Properties predicted by machine learning for materials that may not exist:

monolayer HfSe2 on NiTe2 by ML-r2SCAN+rVV10 with HSE06 band edges (remark: this method failed a lab check) -> electron injection barrier 0.25 eV
K2PO3F (C2/c), F vacancy by ML-r2SCAN with HSE06 band edges (remark: further charges may be stable) -> trap level Et − Ev (+1/0) 3.78 eV